Task: estimate the ML-HSE result for the (01-15) surface plane of rhombohedral Bi2NiMnO6 (space group R3) (from the bulk band edges).
Answer: valence band maximum below the vacuum level 6.39 eV

Q: What does ML-r²SCAN give for the (010) surface of K2InGaS4 (space group C2/c) (from the bulk band edges)?
A: The valence band maximum below the vacuum level is 4.98 eV.